Estimates, from a fitted model

For each compound: ML-estimated volume per atom [Å³]; ML-estimated formation enthalpy [eV/at.]
C10Co29Si4Y3 = 10.74, -0.27
Ag3AsClO3Rb = 18.92, -1.0
Be2O7TiTm2 = 10.63, -3.5
Zn2As3H6C2NO11 = 11.32, -1.2
FMnSnTe = 22.0, -1.2
Mg2O6Sb2SiSr5 = 19.41, -2.6
Ba2Sr0.225Ca0.675Tl1.96Cu2.14O8 = 14.60, -1.7
Ag2B2O10TeYb2 = 11.99, -2.3